Properties predicted by machine learning for real and hypothetical materials:

ML-r²SCAN with HSE06 band edges run on pyrope (Al₂Mg₃Si₃O₁₂), Co_Si defect, in the growth that favours it most (remark: further charges may be stable) finished: formation energy with Fermi level in mid gap = 1.13 eV
ML-r²SCAN+rVV10 with HSE06 band edges run on ZnMgSe₂ (R3m), Al_Mg defect, in the growth that favours it most (remark: further charges may be stable) finished: formation energy with Fermi level in mid gap = -0.56 eV
ML-r²SCAN with HSE06 band edges run on Ge (germanium) (Fd3̄m), Nb_Ge defect, in the growth that favours it most (remark: further charges may be stable) finished: formation energy with Fermi level in mid gap = 3.25 eV
ML-r²SCAN with HSE06 band edges run on Ba2InGaO5 (Imma), K on Ba's site, in the growth that favours it most (remark: further charges may be stable) finished: formation energy with Fermi level in mid gap = 0.28 eV
ML-r²SCAN with HSE06 band edges run on YCuSe2 (C2/m), Be on Y's site, in the growth that favours it most (remark: further charges may be stable) finished: formation energy with Fermi level in mid gap = 0.75 eV
ML-r²SCAN+rVV10 with HSE06 band edges run on InSb (indium(III) antimonide) (R3̄m), Se_Sb defect, in the growth that favours it most (remark: further charges may be stable) finished: formation energy with Fermi level in mid gap = 0.50 eV
ML-r²SCAN+rVV10 with HSE06 band edges run on TiAlSr₂S₅ (Cmc2₁), F_S defect, in the growth that favours it most (remark: further charges may be stable) finished: formation energy with Fermi level in mid gap = 0.86 eV
ML-r²SCAN with HSE06 band edges run on Ca2BiVO6 (Cmc21), C on Bi's site, in the growth that favours it most (remark: further charges may be stable) finished: formation energy with Fermi level in mid gap = 2.00 eV